Estimated by a model fitted to DFT

crystal, space group, system, theory, migration barrier [eV]
ZnTe, -, "interstitial Hf (Hf_{i}) diffusion, singly positive", ML-estimated r²SCAN, 1.48
3C-SiC, -, "interstitial P (P_{i}) diffusion, singly positive", ML-predicted r²SCAN, 1.94
Ge, -, "interstitial Ti (Ti_{i}) diffusion, net charge +4", estimated r²SCAN, 1.27
cuprite Cu2O, -, "interstitial W (W_{i}) diffusion, net charge +6", estimated r²SCAN, 1.56
rutile TiO2, -, "Va_{O}-mediated Te_{O} diffusion, net charge 0", ML-HSE06, 3.07
Si, -, "interstitial Hf (Hf_{i}) diffusion, doubly positive", ML-predicted r²SCAN, 1.97
BeO, P63mc, "C migration by the vacancy mechanism, wurtzite, on O's site, paired with a vacancy of O, charge 0", surrogate HSE06, 4.3
polar orthorhombic HfO2, -, "interstitial Pd (Pd_{i}) diffusion, net charge 0", ML-HSE06, 1.17
ordered zinc-blende InGaAs2, -, "interstitial Hf (Hf_{i}) diffusion, net charge 0", ML-estimated r²SCAN, 1.09
garnet Y3Al5O12, -, "interstitial B (B_{i}) diffusion, singly negative", ML-predicted HSE06, 1.32
bulk 2H-WSe2, -, "interstitial As (As_{i}) diffusion, singly positive", estimated r²SCAN, 0.97
ZnSe, -, "interstitial Fe (Fe_{i}) diffusion, triply positive", ML-r²SCAN, 0.68
TaC, Fm-3m, "Ga migration by the vacancy mechanism, rock-salt, on Ta's site, paired with a vacancy of Ta", estimated r²SCAN, 4.76
ZrO2, P42/nmc, "Ti migration by the vacancy mechanism, tetragonal, on Zr's site, paired with a vacancy of Zr, charge -4", surrogate r²SCAN, 2.98
LiTaO3, R3c, "Mn migration by the interstitial mechanism, rhombohedral, charge 0", ML-predicted HSE06, 0.94
β-Si3N4, -, "interstitial C (C_{i}) diffusion, doubly negative", ML-r²SCAN, 1.01